Surrogate-model predictions

According to ML-predicted r2SCAN+rVV10, Pm-3m ZrRu(110) on I-42d CuInSe2(110) (remark: this method failed a lab check: work of separation) has a separation work of 2.35 J m⁻². According to ML-predicted r2SCAN+rVV10, Ce(001) on Al2O3(0001) (corundum structure) (remark: this method failed a lab check: a work of adhesion's change between two substrates) has an ideal work of separation (W<sub>sep</sub>) of 1.87 J m⁻². At the ML-predicted r2SCAN+rVV10 level, bcc Na(110) deposited on orthorhombic Zr<sub>3</sub>AlN(021) shows a separation work of 1.25 J m⁻². At the ML-predicted r2SCAN+rVV10 level, cubic ZrC(100) deposited on trirutile MgSb<sub>2</sub>O<sub>6</sub>(100) (remark: this method failed a lab check: work of separation) shows a separation work of 1.87 J m⁻². At the ML-predicted r2SCAN+rVV10 level, bcc Cr(111) deposited on cubic PbSe(111) (remark: this method failed a lab check: work of separation) shows a separation work of 1.73 J m⁻². According to ML-predicted r2SCAN+rVV10, Fm-3m Rh(110) on Pm-3m TmIn3(110) has a separation work of 3.8 J m⁻². At the ML-predicted r2SCAN+rVV10 level, monoclinic MoO<sub>2</sub>(010) deposited on trigonal SrMg<sub>2</sub>N<sub>2</sub>(0001) (remark: this method failed a lab check: work of separation) shows a separation work of 1.47 J m⁻². According to ML-predicted r2SCAN+rVV10, P6/mmm SrAg5(11-21) on Pnma Pt2Ge3(100) has a separation work of 2.02 J m⁻². According to ML-predicted r2SCAN+rVV10, tetragonal SrO<sub>2</sub>(001) deposited on tetragonal BaWO<sub>4</sub>(001) has a separation work of 0.46 J m⁻². At the ML-predicted r2SCAN+rVV10 level, cubic Nb<sub>3</sub>Pt(111) deposited on hexagonal ZnS(0001)A (remark: this method failed a lab check: work of separation) shows a separation work of 2.7 J m⁻². At the ML-predicted r2SCAN+rVV10 level, fcc Ag(100) deposited on fcc Al(100) shows a separation work of 2.4 J m⁻². At the ML-predicted r2SCAN+rVV10 level, cubic SrF<sub>2</sub>(110) deposited on orthorhombic Ag<sub>2</sub>SeO<sub>4</sub>(011) shows a separation work of 0.72 J m⁻². According to ML-predicted r2SCAN+rVV10, perovskite CaSnO<sub>3</sub>(100) deposited on fluorite CaF<sub>2</sub>(110) has a separation work of 1.22 J m⁻². At the ML-predicted r2SCAN+rVV10 level, L12 HfIr<sub>3</sub>(100) deposited on orthorhombic TlAgTe(100) (remark: this method failed a lab check: work of separation) shows a separation work of 2.18 J m⁻². At the ML-predicted r2SCAN+rVV10 level, rutile IrO<sub>2</sub>(101) deposited on trigonal CaSb<sub>2</sub>O<sub>6</sub>(10-11) (remark: this method failed a lab check: work of separation) shows a separation work of 1.62 J m⁻². At the ML-predicted r2SCAN+rVV10 level, rhombohedral MgCN<sub>2</sub>(01-12) deposited on cubic Rb<sub>2</sub>SnCl<sub>6</sub>(100) shows a separation work of 0.25 J m⁻².